Estimates, from a fitted model

Columns: ML-estimated mean atomic volume [Å³]; ML-estimated linear thermal expansion coefficient [10⁻⁶/K]; ML-estimated modulus of compression [GPa]; ML-estimated highest phonon frequency ω_max [cm-1]
SrPr2ZnO5 [I4/mcm, no. 140]: 14.24, 13.4, 124, 633
Rb2TiHF7 [P21/m, no. 11]: 15.83, 26.9, 19.0, 1345
FeVH4N2O4: 10.17, 14.2, 36.2, 2700
Na2MoS4: 24.0, 29.1, 21.5, 484
Rh5F6 [I41/a]: 12.97, 10.7, 115, 471
CoH8SeO8: 9.29, 23.4, 31.9, 2975
Mo3Pt2N: 13.36, 7.3, 376, 496
Zn3Tb2P4S16: 22.5, 11.3, 35.8, 594
NaLa2AuO5: 14.56, 13.5, 105, 645
Ce2In4Sn4O9: 17.68, 13.8, 78, 568
YNbS4: 21.7, 10.7, 73, 422
Ba6Ga6B8O27: 13.45, 11.4, 74, 1336
Zn2P3H19C5S13N2: 14.58, 23.7, 12.8, 2604
Cs2In2Sb3: 39.8, 21.9, 19.3, 187
Zn2Sr5Si8H2O24: 12.68, 11.0, 88, 1513
BaNaZnFe3O7: 13.43, 10.3, 106, 755